Output of a DFT surrogate (not calculations):

At the ML-HSE06 level, Ba5O4Te [Cmmm] shows a reflectance below the gap of 0.122.
According to ML-HSE06, ScZnBiF8 [P21/c] has a reflectance below the gap of 0.0484.
At the ML-r2SCAN level, LiSiSe2 [P-1] shows a reflectance below the gap of 0.160.
At the ML-HSE06 level, Sr2Hf7O16 [F222] shows a reflectance below the gap of 0.107.
At the ML-r2SCAN level, B2SbP [I-42d] shows a reflectance below the gap of 0.280.
According to ML-r²SCAN and r²SCAN+rVV10, Rb2Ca9Gd6SiP14 [Pnnm] has a reflectance below the gap of 0.238.
At the ML-HSE06 level, CsBe6Cd3GaTe11 [P-1] shows a reflectance below the gap of 0.194.
According to ML-r²SCAN+U and HSE06, Sc3Mn8Ga4NiO24 [P-1] has a reflectance below the gap of 0.140.